Q: What does ML-r²SCAN+rVV10 with HSE06 band edges give for Ni(111) on a ZnF2(100) (rutile structure) substrate?
A: The n-type Schottky barrier is 1.87 eV.

Task: estimate the ML-r²SCAN+rVV10 with HSE06 band edges result for Fm-3m HoAs(100) on Pm-3m Ca3PN(110) (remark: this method failed a lab check; 4f levels left out).
Answer: n-type Schottky barrier 1.67 eV

Q: What does ML-PBEsol give for the (11-1) face of Zr2Si3Ni3Ir3Pt6 (space group C2)?
A: The surface energy σ is 2.27 J m-2.

Task: estimate the ML-r2SCAN result for the (010) face of Ca2Pd2Sb (space group Fdd2).
Answer: WF 3.32 eV